Within ML-r2SCAN, the (10-16) surface of Co7NiPt28 (P-3m1) is found to have an E_surf of 1.85 J m⁻². La2ZrNi9 (R-3m) was studied in ML-r2SCAN, where its incompressibility equals 140 GPa. amorphous Si48Ca31Lu21 oxynitride with 58% N was studied in ML-r²SCAN with HSE06's shift (remark: a learned potential made the glass; this method failed a lab check), where its estimated Tauc gap equals 4.16 eV. A (100) slab of Y4NS3 (Cmmm) was studied in ML-r2SCAN, where its work function equals 2.15 eV. Within ML-r2SCAN, amorphous Ta53Ge16Ti17Ba14 oxide (remark: a learned potential made the glass) is found to have a static dielectric constant ε0 of 16.8. amorphous Y40As33La27 oxynitride with 34% N was studied in ML-HSE06 (remark: a learned potential made the glass), where its estimated Eg including tail states equals 3.62 eV. Within ML-r2SCAN, a (110) slab of Bi3GaO6 (P2/m) (from the bulk band edges) is found to have an ionization energy of 5.25 eV. KPrF4 (P213) was studied in ML-HSE06 (remark: 4f levels left out), where its estimated band-gap energy equals 9.31 eV. amorphous Fe67Ta8B12P13 was studied in ML-r2SCAN (remark: a learned potential made the glass), where its formation energy per atom (E_form) equals -0.08 eV atom⁻¹. a lanthanum dicarbide contact on SiGe(100) was studied in ML-r²SCAN with HSE06 band edges (remark: this method failed a lab check), where its n-SBH equals 0.44 eV. Within ML-r2SCAN, a TaNi3 contact on O-terminated diamond(111) is found to have an interfacial energy of -3.47 J m⁻². Within ML-r2SCAN, largely disordered Au3Al deposited on a-Al2O3, with 2 O/nm² at the interface (remark: a learned potential made the glass) is found to have an unrelaxed work of separation of 2.72 J m⁻². Within ML-r2SCAN, Ba2Pd(PO4)2 (C2/m) (at 300 K) is found to have a lattice contribution to thermal conductivity in the isotopically pure limit of 3.8 W/(m K). MnTi2Te6 (C2/m) was studied in ML-r²SCAN+rVV10, where its incompressibility equals 29.3 GPa. Within ML-r²SCAN with HSE06 band edges, a Mg_Si center in Li2MgSiSe4 (Pmn21) (remark: further charges may be stable) is found to have a (0/1-) level relative to the valence band maximum of 1.04 eV. IrPd2RuPt4 (P1) was studied in ML-PBEsol, where its estimated band-gap energy equals 0.00 eV. Si on V's site in Ca2V2O7 (C2/m) was studied in ML-r²SCAN with HSE06 band edges (remark: further charges may be stable), where its (0/1-) level relative to the valence band maximum equals 1.59 eV. TiGa2Al (P4/mmm) was studied in ML-r2SCAN, where its modulus of rigidity (G) equals 46.3 GPa. Within ML-r²SCAN with HSE06 band edges, a Mg_Ga center in CaScGaO4 (Imm2) (in the growth that favours it most) (remark: further charges may be stable) is found to have a formation energy with the Fermi level at midgap of 0.31 eV. crystalline SnAlN2 deposited on a-SiO2 was studied in ML-r2SCAN (remark: a learned potential made the glass), where its unrelaxed work of separation equals 0.94 J m⁻². Within ML-HSE06, a Ni_Si center in ZnSiP2 (I-42d) (remark: further charges may be stable) is found to have a (1+/0) level relative to the valence band maximum of 0.10 eV. Sr14Ge7AtI14Br (P-3m1) was studied in ML-r²SCANh (remark: without LO-TO splitting), where its highest phonon wavenumber at q = 0 (without LO–TO splitting) equals 236 cm-1. The (110) surface of La2NiO4 (Cmce) (from the bulk band edges) was studied in ML-r²SCAN+U, where its ionization energy equals 3.19 eV. A Pr_Ga center in GaAl3Sb4 (P-43m) (in the growth that favours it most) was studied in ML-r²SCAN+rVV10 with HSE06 band edges (remark: further charges may be stable), where its formation energy with the Fermi level at midgap equals 2.53 eV. Within ML-r²SCAN+rVV10 with HSE06 band edges, the orthorhombic SrCaSi(001)/cubic zinc sulfide (110) heterojunction is found to have a barrier height for holes going from the film to the substrate of 1.93 eV. Within an ML model of the study of adsorption in HSE06 (starting from r²SCAN's structures), a (10-1) slab of La6Cu3PPd2Rh3 (P21/m) is found to have a DFT-HSE06 adsorption energy of atomic hydrogen of -0.72 eV. Within ML-r²SCAN with HSE06 band edges, a Be_B center in Li6Ho(BO3)3 (P21/c) (remark: further charges may be stable; 4f levels left out) is found to have a (1+/0) level relative to the valence band maximum of 0.84 eV. amorphous 68.8TeO2·23.7CaO·4.3Nb2O5·3.2Bi2O3 was studied in ML-r2SCAN (remark: a learned potential made the glass), where its static dielectric constant ε0 equals 19.0. Within ML-r2SCAN, Rh4Cu3Si (Pm) is found to have an estimated band-gap energy of 0.00 eV. Y2LuBi3O9 (C2) was studied in ML-r2SCAN, where its me* equals 0.75 m0. Within ML-r2SCAN, a (112) slab of BaAuIn6 (P4/mmm) is found to have an E_surf of 0.57 J m⁻². Within ML-r²SCAN+rVV10, amorphous Ge49Si2S49 (remark: a learned potential made the glass) is found to have a formation energy per atom (E_form) of -0.16 eV atom⁻¹.